Sb₄Te₃S₃ (Pmc2₁), Pd-for-Sb substitution (PdSb) / an ML model of the study of a defect (r2SCAN+rVV10, against HSE06's band edges) (remark: further charges may be stable) / defect's formation energy in mid-gap, under the growth that favours it: 0.80 eV
GaCu₂Si (P2₁/m) / ML-r²SCAN / energy of formation: 0.01 eV per atom
Zn10Ga6PdRu2Pt12 (Fmmm) / ML-r²SCAN / plasma frequency: 4.41 eV
Al₇GaO₁₂ (R3̄), Fe at an interstitial site (Feᵢ) / an ML model of the study of a defect (r2SCAN, against HSE06's band edges) (remark: further charges may be stable) / defect's formation energy in mid-gap, under the growth that favours it: 5.05 eV